Predictions of a model fitted to DFT for possibly hypothetical materials:

an amorphous Al₀.₅Zr₀.₅O₁.₂₇N₀.₃₂/ML tungsten diselenide gate stack was studied in ML-r2SCAN with hybrid band edges (remark: a learned potential made the glass; this method failed a lab check), where its electron injection barrier equals 1.1 eV. Ba₇Ga₈Ir₈Rh₈Sr in P4mm was studied in ML-r2SCAN meta-GGA, where its Drude plasma frequency equals 2.4 eV. Within ML-r2SCAN+U+rVV10, FNpO₄P in Pm is found to have a B0 of 92 GPa. Within ML-r2SCAN+rVV10 with HSE06 band edges, ML arsenene contacted by iridium oxide (110) (remark: this method failed a lab check) is found to have an n-type Schottky barrier height of 0.7 eV. The (010) surface of HgZn3Te4 in Pmn21 (from the bulk band edges) was studied in ML-HSE06 hybrid DFT, where its ionization energy equals 5.4 eV. Within ML-HSE06 hybrid DFT, AmFO in R3̄m is found to have an ion-clamped dielectric constant of 3.7. USiAs6O16 in Fm-3m was studied in ML-r2SCAN+U and HSE06, where its static k value equals 10. Within ML-r2SCAN meta-GGA, the (0001) surface of Ba₃MgNp₂O₉ in P6₃/mmc is found to have an E_surf of 1.0 J m⁻².